Machine-learning estimates for materials that may not exist.

| formula | theory | remark | effective work function (EWF) [eV] |
|---|---|---|---|
| Be3Zn on amorphous HfO2 with 2 O/nm² between them | ML-r2SCAN | a learned potential made the glass; this method failed a lab check | 3.56 |
| Ir$_{3}$Bi in contact with ZrO$_{2}$ | ML-r2SCAN | a learned potential made the glass; this method failed a lab check | 4.48 |
| crystalline Sr in contact with SiO$_{2}$ | ML-r2SCAN | a learned potential made the glass; this method failed a lab check | 2.84 |
| crystalline Hf$_{3}$WN$_{4}$ in contact with Al$_{2}$O$_{3}$, interfacial oxygen 7 nm⁻² | ML-r2SCAN | a learned potential made the glass; this method failed a lab check | 4.76 |